{"compound": "Mn4Si4O13", "space_group": "P1", "method": "ML-r²SCAN+U", "mh* [m₀]": 12}
{"compound": "VO2F·H2O", "space_group": "Pc", "method": "ML-r2SCAN meta-GGA", "mh* [m₀]": 4}
{"compound": "Na2CsLaBr6", "space_group": "R3", "method": "ML-r²SCAN+rVV10", "mh* [m₀]": 10}
{"compound": "Ta2ZnRa3O9", "space_group": "P-3m1", "method": "ML-r2SCAN meta-GGA", "mh* [m₀]": 1.9}
{"compound": "RhAgBaF6", "space_group": "P312", "method": "ML-r2SCAN meta-GGA", "mh* [m₀]": 26}
{"compound": "AuCsS", "space_group": "Cmcm", "method": "ML-r²SCAN+rVV10", "mh* [m₀]": 1.0}
{"compound": "VTl2LiBr6", "space_group": "P-1", "method": "ML-r²SCAN+U", "mh* [m₀]": 4}
{"compound": "LuTlP2S6", "space_group": "Pc", "method": "ML-r²SCAN+rVV10", "mh* [m₀]": 1.7}
{"compound": "Ga2TlRbBr8", "space_group": "R-3", "method": "ML-r²SCAN+rVV10", "mh* [m₀]": 5}
{"compound": "Pb6Ga2TiO12", "space_group": "Fmm2", "method": "ML-r²SCAN+U", "mh* [m₀]": 1.7}
{"compound": "C8H18Cl4N2O4Pt", "space_group": "P21/c", "method": "ML-r²SCAN+rVV10", "mh* [m₀]": 10}
{"compound": "In3CsFr2F12", "space_group": "Cmcm", "method": "ML-r2SCAN meta-GGA", "mh* [m₀]": 13}
{"compound": "NiSe6O13", "space_group": "P-1", "method": "ML-r²SCAN+U", "mh* [m₀]": 6}
{"compound": "Al2MgTe3Se", "space_group": "P1", "method": "ML-r²SCAN+rVV10", "mh* [m₀]": 1.0}
{"compound": "Rh7Ag2GaLi6S16", "space_group": "P-1", "method": "ML-r2SCAN meta-GGA", "mh* [m₀]": 2.3}
{"compound": "K3Rb2CsF6", "space_group": "C2/m", "method": "ML-r²SCAN+rVV10", "mh* [m₀]": 7}